Approximate values: calculated results with some random noise added.

System: O replacing As at the interface between Al0.25Ga0.75As and the GaAs(001) substrate (2D concentration of 1.56×10¹⁴ atoms per cm²); functional: approximate DFT-r2SCAN; energy relative to the main interface site (in place of As, in the interior of GaAs): 0.54 eV.
Turning to Bi in place of N at the interface of AlN on GaN(0001) (2.85×10¹⁴ per cm²), the approximate DFT-r2SCAN energy relative to the main interface site (in place of N, in the interior of AlN) amounts to about 2.1 eV.
Within approximate DFT-r2SCAN, the energy relative to the main interface site (in place of Ge, in the interior of Ge) for Ge on (001)-oriented Si0.25Ge0.75 with Pb occupying Ge or Si lattice sites at the interface (2D concentration of 1.59×10¹⁴ atoms per cm²) (remark: the alloy is an ordered stand-in) comes to about 0.0 eV.
The energy relative to the main interface site (in place of As, in the interior of In0.5Ga0.5As) that approximate DFT-HSE06 assigns to Te replacing As at the interface between In0.5Al0.5As and the In0.5Ga0.5As(001) substrate (2D concentration of 1.44×10¹⁴ atoms per cm²) is -0.04 eV.
At the approximate DFT-r2SCAN level, the energy relative to the main interface site (in place of Si, in the second atomic layer of Si0.5Ge0.5) for aluminum occupying Ge or Si lattice sites at the interface of Si0.5Ge0.5 on (001)-oriented silicon (2D concentration of 1.69×10¹⁴ atoms per cm²) (remark: the alloy is an ordered stand-in) is about 0.0 eV.
The entry for As- or P-site Se at the In0.5Ga0.5As-on-InP(001) interface (2D concentration of 1.43×10¹⁴ atoms per cm²) records the approximate DFT-r2SCAN energy relative to the main interface site (in place of P, in the sixth atomic layer of InP) as about 0.1 eV.
Method: approximate DFT-HSE06; property: energy relative to the main interface site (in place of Si, in the interior of Si0.75Ge0.25); structure: Zn in place of Ge or Si at the interface of Si0.75Ge0.25 on Si(001) (1.69×10¹⁴ per cm²) (remark: the alloy is an ordered stand-in); value: -0.06 eV.
